tetragonal Ga<sub>4</sub>MgSr<sub>2</sub>Ge<sub>3</sub> (#115)
functional: ML-r2SCAN
wavelength (dip in reflectance): 529 nm

Zr2Ti7AlIn4Mo (P4/mmm)
functional: ML-r2SCAN
resistivity times mean free path: 28.1 ×10⁻¹⁶ Ω m²

tetragonal Al<sub>2</sub>Ag<sub>4</sub>La (#139)
functional: ML-r2SCAN
interband ε2 (3 eV): 11.5

PbZrO<sub>3</sub>(001)/Ba<sub>5</sub>Nb<sub>4</sub>O<sub>15</sub>(0001) interface
functional: ML-r2SCAN+rVV10
interface dipole: 1.74 eV

orthorhombic AcSI (#59)
functional: ML-r2SCAN+rVV10
distance to the next valence band: 0.026 eV

tetragonal PdMgBa<sub>2</sub> (#123)
functional: ML-r2SCAN
interband ε2 (0.75 eV): 26.5

cubic zirconium vanadate (ZrV<sub>2</sub>O<sub>7</sub>) (#205)
functional: ML-HSE06
electronic polarisability: 19.1 Å³ per formula unit

NiPt2Si3 (P212121)
functional: ML-r2SCAN
permittivity at 633 nm (ε2): 16.8

hexagonal RhPt<sub>10</sub>Sc<sub>8</sub>Zr (#194)
functional: ML-r2SCAN
interband ε2 (5 eV): 12.0

triclinic HgCuSc<sub>2</sub>CCl<sub>8</sub> (#2)
functional: ML-r2SCAN+rVV10 shifted to the HSE06 gap
birefringence at long wavelengths: 0.29

tetragonal Cu<sub>4</sub>Co<sub>2</sub>Ga<sub>15</sub>Li<sub>30</sub>Ba<sub>6</sub> (#82)
functional: ML-r2SCAN
colour CIELAB (L*): 79.8

tetragonal TaFe<sub>2</sub>Mg (#123)
functional: ML-r2SCAN
resistivity times mean free path along worst axis: 34.7 ×10⁻¹⁶ Ω m²